LaIrAl6 in P4/mmm, Al migration by the interstitial mechanism, path: the easiest by ML-r²SCAN on a learned potential's paths => Em 0.59 eV
C6H4ClN3O4 in P21, Cl migration by the interstitial mechanism, charge: 2, path: the easiest by ML-HSE06 on a learned potential's paths => Em 0.60 eV
CrGe2 in Cmcm, Ge migration by the vacancy mechanism, path: the easiest by ML-r²SCAN on a learned potential's paths => Em 0.34 eV
MgSc2O4 in F-43m, O vacancy diffusion, ion charge: -2, path: the easiest by ML-r²SCAN on a learned potential's paths => Em 1.12 eV
Ni7GeSi2 in I4/mmm, Si migration by the vacancy mechanism, path: the easiest by ML-r²SCAN on a learned potential's paths => Em 2.15 eV
Ca3MgCdO5 in P1, O vacancy diffusion, ion charge: -2, path: the easiest by ML-r²SCAN on a learned potential's paths => Em 1.16 eV
Ca2Ag2NiO2Se2 in I4/mmm, Ag migration by the vacancy mechanism, charge: 1, path: the easiest by ML-r²SCAN on a learned potential's paths => Em 0.02 eV
Co2RuB2 in P4/mnc, B vacancy diffusion, path: the easiest by ML-r²SCAN on a learned potential's paths => Em 1.30 eV